Machine-learning estimates, not calculations

## SrTl (110) grown on orthorhombic CsPbBr₃ (010)
ML-estimated r2SCAN+rVV10 results
remark: this method failed a lab check: work of separation
work of separation: 0.94 J/m²

## Pd₂₀Te₇ (112̄0) grown on LaRh (010)
ML-estimated r2SCAN+rVV10 results
work of separation: 2.32 J/m²

## ZnGeP₂ (110) grown on GdScO₃ (100)
ML-estimated r2SCAN+rVV10 results
work of separation: 1.36 J/m²

## BaAg₂ (112) grown on PtSi (100)
ML-estimated r2SCAN+rVV10 results
work of separation: 2.12 J/m²

## ThGe (100) grown on YZn (110)
ML-estimated r2SCAN+rVV10 results
work of separation: 1.89 J/m²

## CdSiAs₂ (101) grown on BaZrO₃ (100)
ML-estimated r2SCAN+rVV10 results
work of separation: 0.5 J/m²

## I4/mcm Mo2B(101) on Pbcn MgNb2O6(100)
ML-estimated r2SCAN+rVV10 results
remark: this method failed a lab check: work of separation
work of separation: 1.48 J/m²

## Ni₃C (101̄4) grown on SiC (100) [F4̄3m]
ML-estimated r2SCAN+rVV10 results
remark: this method failed a lab check: work of separation
work of separation: 5.47 J/m²

## I222 Ag2BaSnS4(001) on R-3m BaNiF6(10-10)
ML-estimated r2SCAN+rVV10 results
work of separation: 0.83 J/m²

## Hf₅Si₃ (0001) grown on CuBr (111)A
ML-estimated r2SCAN+rVV10 results
remark: this method failed a lab check: work of separation
work of separation: 2.66 J/m²

## Cs₂PbCl₆ (110) grown on Lu₂Sn₂O₇ (110)
ML-estimated r2SCAN+rVV10 results
work of separation: 0.58 J/m²

## Ba₂OTe (001) grown on rhombohedral GeTe (112̄0)
ML-estimated r2SCAN+rVV10 results
work of separation: 0.38 J/m²

## NiAl (110) grown on ScTaO₄ (010)
ML-estimated r2SCAN+rVV10 results
remark: this method failed a lab check: work of separation
work of separation: 1.07 J/m²

## Zr (101̄0) grown on Rb₂PtC₂ (101̄0)
ML-estimated r2SCAN+rVV10 results
remark: this method failed a lab check: work of separation
work of separation: 0.91 J/m²

## DyH₂ (110) grown on Pt (100)
ML-estimated r2SCAN+rVV10 results
work of separation: 3.63 J/m²

## Rb₂S₃ (010) grown on BaO (100)
ML-estimated r2SCAN+rVV10 results
work of separation: 0.38 J/m²

## NbAu₂ (112̄0) grown on BaNiF₆ (112̄0)
ML-estimated r2SCAN+rVV10 results
remark: this method failed a lab check: work of separation
work of separation: 2.17 J/m²

## Nb₅Si₃ (101) grown on WC (112̄0)
ML-estimated r2SCAN+rVV10 results
work of separation: 5.13 J/m²

## Pd₇Se₂ (101̄) grown on Mg (0001)
ML-estimated r2SCAN+rVV10 results
work of separation: 2.86 J/m²

## tetragonal MoO₂ (100) grown on TiIr₃ (100)
ML-estimated r2SCAN+rVV10 results
work of separation: 3.41 J/m²

## Al (111) grown on Sc₂Si₂O₇ (110)
ML-estimated r2SCAN+rVV10 results
remark: this method failed a lab check: work of separation
work of separation: 0.7 J/m²

## Sr (001) on Y-terminated YB₂ (0001)
ML-estimated r2SCAN+rVV10 results
remark: this method has passed no lab check, and failed one on pairs that react
work of separation: 1.02 J/m²

## Sc (0001) on B-terminated MgB₂ (0001)
ML-estimated r2SCAN+rVV10 results
remark: this method has passed no lab check, and failed one on pairs that react
work of separation: 5.94 J/m²

## Rh₂P (110) grown on AlGaAs₂ (112) [zincblende (110)]
ML-estimated r2SCAN+rVV10 results
remark: this method failed a lab check: work of separation
work of separation: 2.16 J/m²

## KF (100) grown on ZnCr₂O₄ (100)
ML-estimated r2SCAN+rVV10 results
work of separation: 0.77 J/m²

## Cmcm TiSi2(001) on P4/nmm HfSiS(001)
ML-estimated r2SCAN+rVV10 results
work of separation: 0.84 J/m²

## Hf₂Ge (101) grown on HoTl (100)
ML-estimated r2SCAN+rVV10 results
work of separation: 2.81 J/m²

## CuInSe₂ (110) grown on RbSmS₂ (0001)
ML-estimated r2SCAN+rVV10 results
work of separation: 0.23 J/m²

## MoP (0001) grown on MoSe₂ (0001)
ML-estimated r2SCAN+rVV10 results
remark: this method failed a lab check: work of separation
work of separation: 2.14 J/m²

## I4/mcm W5Si3(100) on I4/m Nb4N5(001)
ML-estimated r2SCAN+rVV10 results
work of separation: 2.31 J/m²

## La (111) on Nb₂O₅ (110)
ML-estimated r2SCAN+rVV10 results
remark: this method failed a lab check: a work of adhesion's change between two substrates
work of separation: 2.88 J/m²

## TaN (112̄0) [P6̄2m] grown on GaO₂H (100)
ML-estimated r2SCAN+rVV10 results
remark: this method failed a lab check: work of separation
work of separation: 1.64 J/m²